Q: What does ML-r2SCAN+rVV10 give for amorphous Si44Sn7Te49 (remark: a learned potential made the glass)?
A: The elastic modulus (E) is 28 GPa.

Q: What does ML-r2SCAN with HSE06 band edges give for a Nb self-interstitial in Sr$_2$Nb$_2$O$_7$ (No. 74) (remark: further charges may be stable)?
A: The (+/0) level relative to the valence band maximum is 3.7 eV.

Task: estimate the ML-r²SCAN result for Sc$_6$In$_2$CO (No. 115).
Answer: enthalpy of formation -1.2 eV atom⁻¹

Q: What does ML-r2SCAN+rVV10 give for the NaHF$_2$ (01-12)/CuInSe$_2$ (110) interface (remark: this method failed a lab check)?
A: The ideal work of separation (W$_{sep}$) is 0.3 J/m2.

Q: What does ML-r2SCAN+rVV10 give for Sr$_2$PbO$_2$I$_2$ (No. 139)?
A: The m$_e$* is 0.5 m_0.

Q: What does ML-r²SCAN give for Ag$_2$CdSiTeO$_3$ (No. 8)?
A: The static ε$_r$ is 12.

Q: What does ML-r2SCAN+rVV10 give for C$_4$H$_6$CuN$_8$ (No. 14)?
A: The bulk modulus B$_0$ is 19 GPa.

Task: estimate the ML-r2SCAN+rVV10 result for K$_4$Sr$_3$CaAl$_4$Te$_{12}$ (No. 57).
Answer: bulk modulus B$_0$ 27 GPa